Estimates, from a fitted model

# ML-estimated T_m [kelvin]; ML-estimated Vickers hardness [GPa]; ML-estimated Debye temperature [K]
BaNa2Mg(PS4)2 is 1100, 2.09, 269
antimony(V) fluoride (SbF5) is 370, 1.45, 234
Ba2Sn is 1300, 1.04, 144
arsenic(V) chloride (AsCl5) is 250, 0.64, 149
Y2S17 [R-3m] is 650, 1.46, 216
Ga2Ca3Cl8 is 700, 0.92, 213
ruthenium(IV) bromide (RuBr4) is 460, 1.01, 128
phosphorus(V) chloride (PCl5) is 250, 0.66, 160